Estimates, from a fitted model

# ML-estimated Debye characteristic temperature [K]; ML-estimated melting point [kelvin]
MnPb$_2$Se$_4$ is 157 1000
PrTa$_2$Cr$_4$GeRh is 330 1800
Nd$_{0.98}$Yb$_{0.02}$ is 160 1200
Na2SnH2Cl4O is 199 550
ZnAl$_2$Te$_2$S$_2$ is 270 1400
Y$_3$Bi$_4$Pt$_3$ is 192 1600
Eu(RhGe)2 is 253 1600
Rh15As2S15 is 350 1400